Surrogate-model predictions

θ-Al2O3, nearest-neighbor pair of a Li atom occupying an Al site and a Ga_Al substitution by ML-estimated HSE06 (remark: shallow levels aren't counted) → E_C − ε(-1/-2) 4.98 eV
HfZrO4 (Pc), Be on the Zr sublattice in the first coordination shell of the Y_Zr substitutional defect, an ordered alloy by ML-HSE06 (remark: shallow levels aren't counted) → -1/-3 thermodynamic level below the CBM 3.78 eV
monoclinic HfO2, complex of an extra, interstitial carbon atom and interstitial cobalt by ML-predicted HSE06 (remark: shallow levels aren't counted) → CBM-referenced depth of ε(+1/0) 2.53 eV